Q: What does ML-r²SCAN+rVV10 give for amorphous Sb<sub>36</sub>S<sub>64</sub> (at.%) (remark: a learned potential made the glass)?
A: The formation energy is -0.18 eV/atom.